# Properties predicted by machine learning

Calculations on the (100) surface plane of cubic KY3F10 (from the bulk band edges) with ML-r2SCAN meta-GGA yield an ionization energy of 8.2 eV.
With ML-r2SCAN meta-GGA, we obtain for a largely disordered CaTi/amorphous HfO2 stack (remark: a learned potential made the glass) a unrelaxed work of separation of 3.8 J/m².
Calculations on the (210) surface plane of H3 Ni1 O7 S1 Y1 (Pnma) (from the bulk band edges) with ML-r2SCAN+U yield an ionization energy of 7.1 eV.
Calculations on amorphous Ga33Ti6Te61 with ML-r2SCAN with HSE06's shift (remark: a learned potential made the glass; this method failed a lab check) yield a predicted Tauc gap of 0.9 eV.
Calculations on Pt2 W1 (P-3) with ML-r2SCAN+rVV10 yield a bulk modulus of 323 GPa.
Calculations on bilayer ZnHSe3 with ML-r2SCAN+rVV10 (remark: this method failed a lab check) yield a work of separation of 0.28 J/m².
With ML-r2SCAN meta-GGA, we obtain for a dilute Pd solute in fcc Rh a heat of solution from its element of 0.3 eV.
Calculations on the (010) surface plane of Ba1 Nd2 O4 (Cc) (from the bulk band edges) with ML-r2SCAN meta-GGA (remark: 4f levels left out) yield an ionization energy of 4.2 eV.
With ML-r2SCAN+rVV10, we obtain for C5H9AgO6P2S (P-1) a predicted band gap of 3.6 eV.
With ML-r2SCAN+rVV10, we obtain for PbSnS2 (P21/m) (temperature: 300) a mean lattice thermal conductivity with one isotope of each element at 300 K by the Boltzmann equation in r2SCAN of 1.6 W/(m K).
Calculations on C4 Ge1 Mg3 O12 (P2/c) with ML-r2SCAN meta-GGA yield an energy of formation of -2.0 eV/atom.
With ML-HSE06 + SOC, we obtain for In0.875Ga0.125As/In0.5Al0.5As0.875Sb0.125 on InP(001) (remark: this method failed a lab check) an electron barrier from the first layer into the second of 0.7 eV.
Calculations on SiSe2(110) (Ibam)/YSF(10-10) (P63/mmc) with ML-r2SCAN+rVV10 with HSE06 band edges yield a valence offset (film less substrate) of 0.6 eV.
With ML-HSE06 hybrid DFT, we obtain for the (010) surface of Ca2MgB2Si3O12 (P-1) (from the bulk band edges) an ionization energy of 8.1 eV.
Calculations on MgTi2Sn2 (Pmmn) with ML-DFT (PBEsol) yield a phonon-limited resistivity at 300 K of 78 μΩ cm.
With ML-r2SCAN meta-GGA, we obtain for a dilute Sb solute in Nb (Im-3m) a heat of solution from its element of -1.1 eV.